Estimates from a network trained on simulations for materials that may not exist (not simulated directly)

Calculations on RbGaTe2 (space group I-42d) with ML-r²SCAN+rVV10 yield a conduction-band effective mass of 0.43 m₀.
Calculations on cubic double perovskite Cs<sub>2</sub>AgCrBr<sub>6</sub> with ML-r²SCAN+U+rVV10 yield a conduction-band effective mass of 0.67 m₀.
Calculations on Na<sub>4</sub>Ga<sub>3</sub>Si<sub>3</sub>O<sub>12</sub>I (space group P1) with ML-r²SCAN yield a conduction-band effective mass of 0.46 m₀.
Calculations on Sr4ZnCdS6 (space group P1) with ML-r²SCAN+rVV10 yield a conduction-band effective mass of 0.35 m₀.
With ML-r²SCAN+rVV10, we obtain for C<sub>12</sub>H<sub>22</sub>ZnN<sub>4</sub>O<sub>14</sub> (space group P-1) a conduction-band effective mass of 9.4 m₀.
With ML-r²SCAN+rVV10, we obtain for CsK5As2 (space group P3m1) a conduction-band effective mass of 0.188 m₀.
Calculations on Rb<sub>3</sub>Mg<sub>2</sub>Br<sub>2</sub>Cl<sub>5</sub> (space group I4/mmm) with ML-r²SCAN+rVV10 yield a conduction-band effective mass of 0.41 m₀.
Calculations on Li<sub>6</sub>NI<sub>2</sub>Br (space group P2<sub>1</sub>) with ML-r²SCAN yield a conduction-band effective mass of 0.38 m₀.